Within ML-r²SCAN, rhombohedral Zr7Ba2O16 [R-3, rhombohedral] is found to have an energy distance from the lowest conduction band to the next of 0.09 eV.

SrCa4Cu4GeS10 [C2/m] was studied in ML-r²SCAN, where its energy distance from the lowest conduction band to the next equals 0.53 eV.

Within ML-r²SCAN, tetragonal silver(I) perrhenate [I41/a, tetragonal] is found to have an energy distance from the lowest conduction band to the next of 0.28 eV.

monoclinic TePb6S5 [C2/c, monoclinic] was studied in ML-r2SCAN+rVV10, where its energy distance from the lowest conduction band to the next equals 0.57 eV.